Nd<sub>3</sub>NiInS<sub>7</sub> (P6<sub>3</sub>) / ML-r²SCAN / hole effective mass m<sub>p</sub>*: 3.19 mₑ
YFeSiO6 (P-31c) / ML-r²SCAN+U / hole effective mass m<sub>p</sub>*: 4.4 mₑ
KTlO (C2/m) / ML-r²SCAN / hole effective mass m<sub>p</sub>*: 1.65 mₑ
Ba2PbTiS5 (Cmc21) / ML-r²SCAN+rVV10 / hole effective mass m<sub>p</sub>*: 1.10 mₑ
SrH10N8O12 (P-1) / ML-r²SCAN+rVV10 / hole effective mass m<sub>p</sub>*: 10.9 mₑ
H2Te (Pbcm) / ML-r²SCAN+rVV10 / hole effective mass m<sub>p</sub>*: 0.66 mₑ
SrCu2Te2 (Pnma) / ML-HSE06 with spin-orbit coupling where it matters, averaged at 300 K, over all directions / ⟨m<sub>h</sub>*⟩ (HSE06): 0.38 mₑ
BaCa<sub>3</sub>Y<sub>8</sub>Ag<sub>8</sub>O<sub>20</sub> (R3) / ML-r²SCAN / hole effective mass m<sub>p</sub>*: 3.6 mₑ
ScAl7V4Si8O32 (C2/c) / ML-r²SCAN+U / hole effective mass m<sub>p</sub>*: 29.1 mₑ
Ca<sub>2</sub>TaVO<sub>6</sub> (P-1) / ML-r²SCAN+U / hole effective mass m<sub>p</sub>*: 8.9 mₑ
CsLiHfF6 (P-31c) / ML-r²SCAN / hole effective mass m<sub>p</sub>*: 20.9 mₑ
Zn<sub>7</sub>P<sub>10</sub> (Fdd2) / ML-r²SCAN / hole effective mass m<sub>p</sub>*: 1.15 mₑ